Rough figures, taken from calculations and perturbed at random.

If you need the electron barrier from the lower sheet into the upper for HfNBr on GaGeTe, approximate r2SCAN+rVV10 with HSE06 band edges gives about -0.41 eV.
For the electron barrier from the lower sheet into the upper for a WSSe/GaTe heterobilayer, the approximate r2SCAN+rVV10 with HSE06 band edges value is 0.11 eV.
Q: What is the approximate r2SCAN+rVV10 with HSE06 band edges electron barrier from the lower sheet into the upper for a SnSb2Te4/PtTe2 heterobilayer? A: -0.4 eV.
According to approximate r2SCAN+rVV10 with HSE06 band edges, the electron barrier from the lower sheet into the upper for a LaOCl/WS2 heterobilayer equals 1.8 eV.
In approximate r2SCAN+rVV10 with HSE06 band edges, the electron barrier from the lower sheet into the upper associated with a GaS/BiBrTe heterobilayer is 0.84 eV.
The approximate r2SCAN+rVV10 with HSE06 band edges data give the electron barrier from the lower sheet into the upper for a WSeTe/BiTeI heterobilayer (remark: unreliable, as it has next to no gap) as about 1.77 eV.
Applied to a SnSe2/MoSi2N4 heterobilayer, approximate r2SCAN+rVV10 with HSE06 band edges gives the electron barrier from the lower sheet into the upper as -1.57 eV.
Density functional theory with approximate r2SCAN+rVV10 with HSE06 band edges puts the electron barrier from the lower sheet into the upper for an In2Se3-down/In2Se3-up heterobilayer (remark: unreliable, as it has next to no gap) at about 1.15 eV.
This section concerns WSi2N4 on HfSe2, whose electron barrier from the lower sheet into the upper in approximate r2SCAN+rVV10 with HSE06 band edges is about 1.64 eV.
Note that the approximate r2SCAN+rVV10 with HSE06 band edges electron barrier from the lower sheet into the upper for a PtSeS/WTeSe heterobilayer is -0.99 eV.
Q: What is the approximate r2SCAN+rVV10 with HSE06 band edges electron barrier from the lower sheet into the upper for a GeBi2Te4/SnS2 heterobilayer? A: about 0.0 eV.
